Machine-learning estimates, not calculations

## Sn(110)/Pa(110) interface
ML-estimated r2SCAN+rVV10 results
work of separation: 2.29 J/m²

## tetragonal BaTiO3(100)/PbI2(0001) interface
ML-estimated r2SCAN+rVV10 results
work of separation: 0.37 J/m²

## Pm-3n W(100) on P-3m1 Ti2O(10-10)
ML-estimated r2SCAN+rVV10 results
work of separation: 5.76 J/m²

## LaPb3(110)/Fe(110) interface
ML-estimated r2SCAN+rVV10 results
work of separation: 2.21 J/m²

## BaMoO3(110)/cubic GeTe(100) interface
ML-estimated r2SCAN+rVV10 results
remark: this method failed a lab check: work of separation
work of separation: 0.77 J/m²

## Cmcm TiSi2(021) on Fm-3m MgS(100)
ML-estimated r2SCAN+rVV10 results
remark: this method failed a lab check: work of separation
work of separation: 0.39 J/m²

## TiSe2(0001)/Cu2ZnGeSe4(101) interface
ML-estimated r2SCAN+rVV10 results
remark: this method failed a lab check: work of separation
work of separation: 0.28 J/m²

## I4/mmm NbGa3(001) on Fd-3m LuIr2(111)
ML-estimated r2SCAN+rVV10 results
work of separation: 3.99 J/m²

## P-6m2 MoC(10-10) on Fm-3m LiF(100)
ML-estimated r2SCAN+rVV10 results
remark: this method failed a lab check: work of separation
work of separation: 0.43 J/m²

## Ca(111) on LiTaO3(11−20)
ML-estimated r2SCAN+rVV10 results
remark: this method failed a lab check: a work of adhesion's change between two substrates
work of separation: 1.84 J/m²

## Ga(100)/HfRu(110) interface
ML-estimated r2SCAN+rVV10 results
work of separation: 3.02 J/m²

## Pm-3m HoRh(110) on F-43m LiZnN(110)
ML-estimated r2SCAN+rVV10 results
remark: this method failed a lab check: work of separation
work of separation: 2.85 J/m²

## β-W(110)/PdCoO2(01-12) interface
ML-estimated r2SCAN+rVV10 results
work of separation: 3.57 J/m²

## Zn(0001) on Ti-ended Ti5Si3(0001)
ML-estimated r2SCAN+rVV10 results
remark: this method has passed no lab check, and failed one on pairs that react
work of separation: 3.01 J/m²

## I4/mcm Ta2Ni(110) on P63/mmc LiNbO2(0001)
ML-estimated r2SCAN+rVV10 results
remark: this method failed a lab check: work of separation
work of separation: 1.46 J/m²

## Au2O3(110)/Co3O4(100) interface
ML-estimated r2SCAN+rVV10 results
work of separation: 2.66 J/m²

## Ag(001) on TiSi2(111) (C54 structure)
ML-estimated r2SCAN+rVV10 results
remark: this method has passed no lab check, and failed one on pairs that react
work of separation: 1.78 J/m²

## Rh2S3(100)/FeSi(100) interface
ML-estimated r2SCAN+rVV10 results
work of separation: 2.52 J/m²

## Ni2Ge(001)/Cu(100) interface
ML-estimated r2SCAN+rVV10 results
work of separation: 3.7 J/m²

## La3TaO7(100)/Rb2O(100) interface
ML-estimated r2SCAN+rVV10 results
work of separation: 1.43 J/m²

## TiAl(001)/Ba2MgWO6(111) interface
ML-estimated r2SCAN+rVV10 results
remark: this method failed a lab check: work of separation
work of separation: 1.72 J/m²

## I41/amd Sn(101) on Fm-3m Co(100)
ML-estimated r2SCAN+rVV10 results
work of separation: 2.92 J/m²

## NaH(100)/ZnGeP2(100) interface
ML-estimated r2SCAN+rVV10 results
work of separation: 0.32 J/m²

## NiB(010)/tetragonal PbTiO3(100) interface
ML-estimated r2SCAN+rVV10 results
remark: this method failed a lab check: work of separation
work of separation: 1.19 J/m²